A fitted model's guesses for real and hypothetical materials (not first-principles results)

[ML-r²SCAN] Ti3C2 (space group C2/m), (20-1) slab: work function Φ = 4.27 eV
[ML-r2SCAN+rVV10] TiZr2O (space group Pnna), (010) surface: work function Φ = 3.62 eV
[ML-r2SCAN+rVV10] Nb2MoO7 (space group C2/c), (22-1) surface: work function Φ = 5.05 eV
[ML-r²SCAN] Sm3Ir2Zn2 (space group P-3), (11-26) slab: work function Φ = 3.23 eV